# Surrogate-model predictions for known or invented materials

Formula & Symmetry & Method & G [GPa] \\
\hline
orthorhombic ScK3O5 & #73 & ML-r2SCAN+U & 23 \\
orthorhombic CsP & #19 & ML-r2SCAN+rVV10 & 8 \\
hexagonal Au2Ir9Mn6La & #191 & ML-DFT-r2SCAN & 91 \\
rhombohedral FeV2C & #166 & ML-DFT-r2SCAN & 105 \\
Ti8V6MoN10 & P42/mnm & ML-DFT-r2SCAN & 169 \\
tetragonal HfThY2ON4 & #140 & ML-DFT-r2SCAN & 107 \\
BiGeSbO5 & Cc & ML-r2SCAN+rVV10 & 32 \\
trigonal Re2BC & #164 & ML-DFT-r2SCAN & 249 \\